Properties predicted by machine learning (not calculations):

[an ML model of a dielectric-dependent hybrid + spin-orbit coupling] junction between KNbO3 and PbZr0.25Sn0.75O3, pseudomorphic on BiScO3(001) (remark: this method failed a lab check): conduction band offset E_c(PbZr0.25Sn0.75O3) − E_c(KNbO3) = 1.01 eV
[ML-DFT-HSE06] KNbTeO6 (space group Ima2): electronic contribution to the dielectric constant = 3.65
[ML-r2SCAN with HSE06 band edges] GaN (space group #186), point defect C(N), in the growth that favours it most (remark: further charges may be stable): formation energy with the Fermi level at midgap = 1.94 eV
[ML-r2SCAN+rVV10] As2O3 (space group #14), at 300 K: isotope-pure lattice thermal conductivity (LTC) = 2.09 W/(m·K)
[ML-RPBE] LiCuCdGaS4 (space group #7), (010) facet: E_ad of Cl using RPBE = 0.13 eV
[ML-DFT-r2SCAN] S in Al at 400 K: ΔG_seg (bulk → GB) = -1.10 eV
[ML-DFT-PBEsol] Y2Fe3Ge (space group #194): incompressibility = 119 GPa
[ML-HSE06 + spin-orbit coupling] In0.4375Ga0.5625As/In0.25Al0.75As0.3125P0.6875 on GaAs(001) (remark: this method failed a lab check): conduction band offset E_c(In0.25Al0.75As0.3125P0.6875) − E_c(In0.4375Ga0.5625As) = 0.38 eV
[ML-HSE06 on a learned potential's paths] Mg2CoSbO6 (space group #115), migration of the Mg vacancy, ion charge: 2, path: the easiest: migration barrier = 1.66 eV
[ML-r2SCAN+rVV10, from the Fermi surface] Ta6V7 (space group #166): directionally averaged Drude plasma energy = 2.64 eV
[ML-DFT-r2SCAN] MgU7Tl14Cu14S29 (space group #60), at 300 K: isotope-pure lattice thermal conductivity (LTC) = 0.47 W/(m·K)
[ML-DFT-HSE06] FeGa2S4 (space group #82), (100) facet, from the bulk band edges: ionization potential = 7.02 eV
[ML-DFT-r2SCAN] Pt3Ag (space group #65): incompressibility = 224 GPa
[ML-r2SCAN+rVV10 with HSE06 band edges] Fd-3m YPt2(100) on F-43m AlP(110) (remark: this method failed a lab check): electron injection barrier = 0.76 eV
[ML-DFT-HSE06] SiB3N4 (space group #166), point defect Va(Si) (remark: further charges may be stable): charge-state transition level (0/+1) referenced to the VBM = 0.84 eV
[ML-DFT-PBEsol] LiPt2Si2 (space group #127), (111) facet: surface formation energy = 1.14 J/m2
[ML-r2SCAN+U and HSE06] Fr2Cr2BiF11 (space group #148): static ε_r = 8.1
[ML-DFT-r2SCAN] HoThCo4 (space group Pmmm): modulus of rigidity (G) = 37.3 GPa
[ML-r2SCAN+rVV10] amorphous Te-Se-Sb-Ge (23 at.% Se, 12 at.% Sb and 6 at.% Ge, balance Te) (remark: a learned potential made the glass): ρ = 5.45 g/cm³
[ML-DFT-r2SCAN] HfZr3Pd2 (space group P4mm): modulus of rigidity (G) = 52 GPa
[ML-DFT-HSE06] NaLuF4 (space group #147): estimated energy band gap = 9.46 eV
[ML-DFT-r2SCAN] ErGa3 (space group Pm-3m): modulus of rigidity (G) = 42.7 GPa
[ML-DFT-r2SCAN] Tl on ZnTe (001): interface energy = 0.17 J/m2
[an ML model of an optimally tuned hybrid with spin-orbit coupling] TmMoO4Br (space group #2) (remark: 4f levels left out): estimated energy band gap = 4.12 eV
[ML-DFT-r2SCAN] Hf2GaPd4Sb4 (space group #9): estimated energy band gap = 0.00 eV
[ML-r2SCAN and r2SCAN+rVV10] Rb2Te2 (space group #55): static ε_r = 8.3
[ML-DFT-r2SCAN] Y3AlC (space group #221), point defect Va(Y) (q = 0), Y-rich: E_f = 3.92 eV
[ML-DFT-r2SCAN] Ca2NiAl4Ge2 (space group I4/mmm): modulus of rigidity (G) = 55 GPa
[ML-r2SCAN with HSE06 band edges] PtSb on GaAs (001) (remark: this method failed a lab check): electron injection barrier = 0.76 eV
[ML-DFT-r2SCAN] Sr2Zr3InSb6Pd5 (space group #35): modulus of rigidity (G) = 35.8 GPa
[ML-r2SCAN+rVV10] InCrBr6 (space group #5): electron effective mass = 5.3 m0
[ML-DFT-r2SCAN] Co4In3Ge (space group #229), (110) facet: surface formation energy = 0.98 J/m2